At the ML-r²SCAN level, amorphous Sb$_{37}$Se$_{58}$Te$_5$ (remark: a learned potential made the glass) shows an ε(0) of 30.
According to ML-r²SCAN, amorphous La82Zn13Si5 oxide (remark: a learned potential made the glass) has an ε(0) of 25.
At the ML-r²SCAN level, amorphous 31.6P$_2$O$_5$–36.8GeO$_2$–31.6ZnO (mol%) (remark: a learned potential made the glass) shows an ε(0) of 6.4.
At the ML-r²SCAN level, amorphous Sb$_{21}$Ti$_{20}$Se$_{59}$ (remark: a learned potential made the glass) shows an ε(0) of 26.
At the ML-r²SCAN level, amorphous 43Ta$_2$O$_5$–39Nb$_2$O$_5$–18La$_2$O$_3$ (mol%) (remark: a learned potential made the glass) shows an ε(0) of 21.
At the ML-r²SCAN level, amorphous 69.8HfO$_2$–14.6SiO$_2$–11.5BaO–4.2Nb$_2$O$_5$ (mol%) (remark: a learned potential made the glass) shows an ε(0) of 16.
According to ML-r²SCAN, amorphous Ge41As17Se42 (remark: a learned potential made the glass) has an ε(0) of 17.
At the ML-r²SCAN level, amorphous 49.6Al$_2$O$_3$–18.5Ta$_2$O$_5$–31.9MgO (mol%) (remark: a learned potential made the glass) shows an ε(0) of 11.